Ti2MnCu3Sb24Pd18 (Pc); ML-r²SCAN; plasma frequency: 3.12 eV
Nb3Fe2Ni6P3Pd3 (R3m); ML-r²SCAN; plasma frequency: 1.75 eV
In19Se18 (No. 164); ML-r2SCAN+rVV10; plasma frequency: 1.54 eV
CLa6Mg23 (No. 225); ML-r²SCAN; plasma frequency: 1.87 eV